Estimates for ideal, clean interfaces

{"formula": "trigonal Ti2O (0001)/trigonal La2O3 (01-11)", "xc": "ML-r2SCAN+rVV10", "remark": "this method failed a lab check: work of separation", "work of separation (WoS) [J m⁻²]": 1.93}
{"formula": "Cmc21 WP2(010) on Pnma IrSi(101)", "xc": "ML-r2SCAN+rVV10", "work of separation (WoS) [J m⁻²]": 2.14}
{"formula": "triclinic HfZrO4 (001) [baddeleyite (001)]/orthorhombic FeP2 (010)", "xc": "ML-r2SCAN+rVV10", "work of separation (WoS) [J m⁻²]": 1.6}
{"formula": "tetragonal RbAlF4 (100)/rhombohedral B6As (01-12)", "xc": "ML-r2SCAN+rVV10", "work of separation (WoS) [J m⁻²]": 0.89}
{"formula": "trigonal Ti3O (0001)/cubic InSb (111)B", "xc": "ML-r2SCAN+rVV10", "remark": "this method failed a lab check: work of separation", "work of separation (WoS) [J m⁻²]": 2.95}
{"formula": "P63/mmc ScTe(10-13) on P63/mmc Os(10-10)", "xc": "ML-r2SCAN+rVV10", "work of separation (WoS) [J m⁻²]": 3.61}
{"formula": "P4/nmm TaMoN(001) on Pca21 PtGeSe(010)", "xc": "ML-r2SCAN+rVV10", "remark": "this method failed a lab check: work of separation", "work of separation (WoS) [J m⁻²]": 1.62}
{"formula": "orthorhombic BaZnOS (110)/trigonal CaMg2N2 (0001)", "xc": "ML-r2SCAN+rVV10", "work of separation (WoS) [J m⁻²]": 1.54}
{"formula": "cubic CoAl (110)/monoclinic MoO2 (010)", "xc": "ML-r2SCAN+rVV10", "work of separation (WoS) [J m⁻²]": 1.95}
{"formula": "Fm-3m PrN(100) on Fd-3m Ge(100)", "xc": "ML-r2SCAN+rVV10", "work of separation (WoS) [J m⁻²]": 1.07}
{"formula": "I4/mmm Th2N2Te(101) on R-3m Bi2Se3(0001)", "xc": "ML-r2SCAN+rVV10", "work of separation (WoS) [J m⁻²]": 0.59}
{"formula": "hexagonal Mn5Ge3 (10-10)/B3 BeTe (110)", "xc": "ML-r2SCAN+rVV10", "remark": "this method failed a lab check: work of separation", "work of separation (WoS) [J m⁻²]": 0.88}